Surrogate-model predictions

{"compound": "SiGe, ordered as zinc blende (the real alloy is random)", "system": "Ga on the Si site next to Zn at a Ge site", "method": "ML-predicted HSE06", "energy lowering upon pairing, Ga_Si(-1) + Zn_Ge(-2) + 2 h⁺ → Ga_Si–Zn_Ge(-1) [eV]": -0.17}
{"compound": "CaF2", "space_group": "Fm-3m", "system": "Re_Ca-Na_i complex", "method": "ML-HSE06", "charge-conserving binding energy for Re_Ca(-1) + Na_i(+1) → Re_Ca–Na_i(0) [eV]": 1.07}
{"compound": "polar orthorhombic HfO2", "system": "Ru on interstitial sites carrying total charge +2", "method": "ML-estimated r2SCAN", "hopping barrier for long-range diffusion [eV]": 3.11}
{"compound": "WSe2", "space_group": "P63/mmc", "system": "+1 state of interstitial Hf atoms, bulk 2H", "method": "ML-predicted HSE06", "migration barrier [eV]": 1.9}